compound	symmetry	case	theory	remark	(+1/0) thermodynamic transition level above the valence band edge [eV]
Ba2TeSe5	Cm	Mn on Ba's site	ML-r²SCAN with HSE06 band edges	further charges may be stable	0.15
MgHBO₂	C2, monoclinic	vanadium substituting for hydrogen	ML-r²SCAN with HSE06 band edges	further charges may be stable	3.61
RuSnTe	P2₁/c, monoclinic	Va_Ru	ML-r²SCAN with HSE06 band edges	further charges may be stable	0.39
SrLa₃Y₃HfO₁₂	P1, triclinic	Va_Sr	ML-r²SCAN with HSE06 band edges	further charges may be stable	0.98
BaCaSe2	P4cc	Cu on Ca's site	ML-HSE06	further charges may be stable	0.17
GeO₂	Pbca, orthorhombic	Alᵢ	ML-r²SCAN+rVV10 with HSE06 band edges	further charges may be stable	4.14
K₃BSb₂	C2/c, monoclinic	Ba_K	ML-DD-RSH-CAM	further charges may be stable	2.10
AgMg₂AlTe₄	I-42m, tetragonal	Ag_Mg	ML-HSE06	further charges may be stable	0.05
BaLa₂ZnS₅	I4/mcm, tetragonal	Zr_La	ML-HSE06	further charges may be stable	1.83
AuTaO₄	C2/c, monoclinic	Oᵢ	ML-HSE06	further charges may be stable	0.93
Nb₂O₅	C2/c, monoclinic	Hᵢ	ML-HSE06	further charges may be stable	3.73
Cu₂CdSiTe₂S₂	Fmm2, orthorhombic	Mg_Cu	ML-r²SCAN with HSE06 band edges	further charges may be stable	1.14